Compound  Symmetry  Case  Theory  Remark  Result
CuCrSnSe4  Imma, no. 74  copper vacancy diffusion, ion charge: 1, path: the easiest  ML-r²SCAN on a learned potential's paths  -  migration barrier 0.93 eV
Cs2Te3  Cmc21  N on Te's site  ML-r²SCAN+rVV10 with HSE06 band edges  further charges may be stable  transition level above valence band (0/-1) 1.13 eV
Ca15Sn17O48  R3  -  ML-r²SCANh  without LO-TO splitting  highest zone-center phonon 727 cm⁻¹
Na2DyCl5  Pnma, no. 62  -  ML-r²SCAN+rVV10  -  formation energy -2.44 eV per atom
Fm-3m nickel(111)/Fm-3m manganese selenide (100) junction  -  -  ML-r²SCAN+rVV10  this method failed a lab check  work of separation 1.81 J/m²
LiSb3Zn (001) surface  Cmcm, no. 63  -  ML-r2SCAN meta-GGA  -  surface energy 0.31 J/m²
amorphous Ga29In20S51  -  -  ML-r²SCAN+rVV10  a learned potential made the glass  formation energy -0.70 eV/atom
K2Pb2Se3  C2/c  K and Pb on each other's sites, charge: 0  ML-r2SCAN meta-GGA  -  energy to exchange two nearby atoms 0.31 eV
amorphous 32.5In2O3·37.1ZnO·19.9GeO2·10.6SnO2  -  -  ML-r²SCAN+rVV10  a learned potential made the glass  density 6.22 g/cm³
ScAl7As8  P-4m2  -  ML-r²SCANh  -  electronic permittivity 8.00
amorphous 65.8ZrO2·29La2O3·5.2HfO2  -  -  ML-r²SCAN with HSE06's shift  a learned potential made the glass; this method failed a lab check  predicted Tauc gap 5.21 eV
Ca4HfSnO8  P21/m, no. 11  -  ML-r2SCAN meta-GGA  -  formation energy -3.08 eV per atom
ReH2  Fm-3m  (111) surface  ML-r2SCAN meta-GGA  -  work function 4.74 eV
TaCO4  C2/m, no. 12  -  ML-r2SCAN meta-GGA  -  bulk modulus 108 GPa
amorphous Si42Y41Ta17 oxynitride with 25% N  -  -  ML-r2SCAN meta-GGA  a learned potential made the glass  formation energy -2.78 eV/atom
amorphous 74.6ZrO2·17.3SiO2·8.1Al2O3  -  -  ML-r²SCAN with HSE06's shift  a learned potential made the glass; this method failed a lab check  predicted Tauc gap 5.29 eV
Fm-3m Ag(111) on P42/mmc PtS(100)  -  -  ML-r²SCAN+rVV10 with HSE06 band edges  this method failed a lab check  electron barrier 0.93 eV
rock salt-type potassium bromide (110)/copper(111) interface  -  -  ML-r²SCAN+rVV10  this method failed a lab check  work of separation 0.47 J/m²
amorphous hafnium oxide/crystalline Ir3Hf interface  -  -  ML-r2SCAN meta-GGA  a learned potential made the glass; this method failed a lab check  effective work function 4.42 eV
amorphous 51.5TiO2·19.8La2O3·28.7HfO2  -  -  ML-r²SCAN with HSE06's shift  a learned potential made the glass; this method failed a lab check  predicted Tauc gap 4.45 eV
C11H12Cl3NO3  P-1, no. 2  N/H site exchange, charge: 0  ML-r2SCAN meta-GGA  -  energy to exchange two nearby atoms 0.51 eV
KW2Ti4Ni8O24 (010) surface  P-1, no. 2  -  ML-r2SCAN meta-GGA  -  work function 5.28 eV
Ca2Mg7V6Ga3  R3m, no. 160  -  ML-r2SCAN meta-GGA  -  shear modulus 36.4 GPa
P63/mmc scandium oxysulfide (0001)/F-43m cadmium telluride (111)B, lattice match 2  -  -  ML-r²SCAN+rVV10 with HSE06 band edges  -  valence offset (film less substrate) -1.06 eV